{"formula": "Sb2Te2Se", "sg": "No. 166", "case": "F_Se, in the growth limit that most favours this defect", "xc": "ML-r²SCAN+rVV10 with HSE06 band edges", "remark": "further charges may be stable", "energy of formation for net charge +1 with the electron chemical potential at the VBM [eV]": 0.85}
{"formula": "BiScSe3", "sg": "No. 160", "case": "Pr_Bi, in the growth limit that most favours this defect", "xc": "ML-r²SCAN+rVV10 with HSE06 band edges", "remark": "further charges may be stable", "energy of formation for net charge +1 with the electron chemical potential at the VBM [eV]": 0.86}
{"formula": "silicon nitride", "sg": "No. 227", "case": "Pt_Si, in the growth limit that most favours this defect", "xc": "ML-r²SCAN with HSE06 band edges", "remark": "further charges may be stable", "energy of formation for net charge +1 with the electron chemical potential at the VBM [eV]": 3.93}
{"formula": "Ba2Bi2O5", "sg": "P21/c", "case": "F on O's site, in the growth that favours it most", "xc": "ML-r²SCAN with HSE06 band edges", "remark": "further charges may be stable", "energy of formation for net charge +1 with the electron chemical potential at the VBM [eV]": -1.35}
{"formula": "ScTaO4", "sg": "Pnc2", "case": "interstitial O, in the growth that favours it most", "xc": "ML-r²SCAN with HSE06 band edges", "remark": "further charges may be stable", "energy of formation for net charge +1 with the electron chemical potential at the VBM [eV]": 1.73}
{"formula": "Ga2SbAs", "sg": "No. 122", "case": "Si_Ga, in the growth limit that most favours this defect", "xc": "ML-r²SCAN+rVV10 with HSE06 band edges", "remark": "further charges may be stable", "energy of formation for net charge +1 with the electron chemical potential at the VBM [eV]": 0.19}
{"formula": "lead(II) telluride", "sg": "No. 225", "case": "F_Te, in the growth limit that most favours this defect", "xc": "ML-r²SCAN+rVV10 with HSE06 band edges", "remark": "further charges may be stable", "energy of formation for net charge +1 with the electron chemical potential at the VBM [eV]": 0.33}
{"formula": "kesterite-type copper magnesium tin selenide", "case": "Ga_Cu, in the growth limit that most favours this defect", "xc": "ML-r²SCAN with HSE06 band edges", "remark": "further charges may be stable", "energy of formation for net charge +1 with the electron chemical potential at the VBM [eV]": 0.75}
{"formula": "magnesium cyanamide", "sg": "No. 194", "case": "Cu_Mg, in the growth limit that most favours this defect", "xc": "ML-r²SCAN with HSE06 band edges", "remark": "further charges may be stable", "energy of formation for net charge +1 with the electron chemical potential at the VBM [eV]": 2.91}
{"formula": "BaB2Se4", "sg": "No. 66", "case": "Br_Se, in the growth limit that most favours this defect", "xc": "ML-r²SCAN+rVV10 with HSE06 band edges", "remark": "further charges may be stable", "energy of formation for net charge +1 with the electron chemical potential at the VBM [eV]": 0.50}
{"formula": "Li3DySb2", "sg": "P-3m1", "case": "Fe on Dy's site, in the growth that favours it most", "xc": "ML-r²SCAN with HSE06 band edges", "remark": "further charges may be stable", "energy of formation for net charge +1 with the electron chemical potential at the VBM [eV]": 2.04}
{"formula": "Ca2SiS4", "sg": "Pnma", "case": "V on Ca's site, in the growth that favours it most", "xc": "ML-r²SCAN with HSE06 band edges", "remark": "further charges may be stable", "energy of formation for net charge +1 with the electron chemical potential at the VBM [eV]": -0.74}
{"formula": "Sr2NbN3", "sg": "No. 15", "case": "Sm_Sr, in the growth limit that most favours this defect", "xc": "ML-r²SCAN with HSE06 band edges", "remark": "further charges may be stable", "energy of formation for net charge +1 with the electron chemical potential at the VBM [eV]": -2.15}
{"formula": "Rb2Pd3Se4", "sg": "Fddd", "case": "N on Se's site, in the growth that favours it most", "xc": "ML-r²SCAN+rVV10 with HSE06 band edges", "remark": "further charges may be stable", "energy of formation for net charge +1 with the electron chemical potential at the VBM [eV]": 3.16}
{"formula": "NASICON-type NaHf2(AsO4)3", "case": "C_As, in the growth limit that most favours this defect", "xc": "ML-r²SCAN with HSE06 band edges", "remark": "further charges may be stable", "energy of formation for net charge +1 with the electron chemical potential at the VBM [eV]": 1.91}
{"formula": "HoCuS2", "sg": "No. 62", "case": "H_i, in the growth limit that most favours this defect", "xc": "ML-r²SCAN with HSE06 band edges", "remark": "further charges may be stable", "energy of formation for net charge +1 with the electron chemical potential at the VBM [eV]": 0.50}
{"formula": "Ca3In2P4", "sg": "No. 58", "case": "V_P, in the growth limit that most favours this defect", "xc": "ML-r²SCAN+rVV10 with HSE06 band edges", "remark": "further charges may be stable", "energy of formation for net charge +1 with the electron chemical potential at the VBM [eV]": 0.65}
{"formula": "Sr2Bi2O2Se3", "sg": "C2/m", "case": "F on O's site, in the growth that favours it most", "xc": "ML-r²SCAN with HSE06 band edges", "remark": "further charges may be stable", "energy of formation for net charge +1 with the electron chemical potential at the VBM [eV]": -0.12}
{"formula": "Mg2SnGeP4", "sg": "I-4", "case": "O on P's site, in the growth that favours it most", "xc": "ML-r²SCAN with HSE06 band edges", "remark": "further charges may be stable", "energy of formation for net charge +1 with the electron chemical potential at the VBM [eV]": 1.77}
{"formula": "Bi2Zr4O11", "sg": "No. 15", "case": "Bi_Zr, in the growth limit that most favours this defect", "xc": "ML-r²SCAN with HSE06 band edges", "remark": "further charges may be stable", "energy of formation for net charge +1 with the electron chemical potential at the VBM [eV]": -0.32}
{"formula": "ScSbSe3", "sg": "No. 11", "case": "H_i, in the growth limit that most favours this defect", "xc": "ML-r²SCAN+rVV10 with HSE06 band edges", "remark": "further charges may be stable", "energy of formation for net charge +1 with the electron chemical potential at the VBM [eV]": 1.24}
{"formula": "Cu2GaBS4", "sg": "No. 82", "case": "Si_Ga, in the growth limit that most favours this defect", "xc": "ML-r²SCAN with HSE06 band edges", "remark": "further charges may be stable", "energy of formation for net charge +1 with the electron chemical potential at the VBM [eV]": -0.13}
{"formula": "FrZn3AlS5", "sg": "No. 1", "case": "Zn_Fr, in the growth limit that most favours this defect", "xc": "ML-r²SCAN with HSE06 band edges", "remark": "further charges may be stable", "energy of formation for net charge +1 with the electron chemical potential at the VBM [eV]": 0.03}
{"formula": "silicon diphosphide", "sg": "No. 55", "case": "O_P, in the growth limit that most favours this defect", "xc": "ML-r²SCAN+rVV10 with HSE06 band edges", "remark": "further charges may be stable", "energy of formation for net charge +1 with the electron chemical potential at the VBM [eV]": 1.52}